| compound | functional | remark | eWF [eV] |
|---|---|---|---|
| crystalline NbZrC2 on amorphous Al2O3 with 7 O/nm² between them | ML-r²SCAN | a learned potential made the glass; this method failed a lab check | 4.3 |
| Be3Rh on amorphous HfO2 | ML-r²SCAN | a learned potential made the glass; this method failed a lab check | 3.6 |
| largely disordered Tl₃Hf/HfO₂ interface, interfacial oxygen 4.5 nm⁻² | ML-r²SCAN | a learned potential made the glass; this method failed a lab check | 4.1 |
| Sb3Si on amorphous HfO2 | ML-r²SCAN | a learned potential made the glass; this method failed a lab check | 4.4 |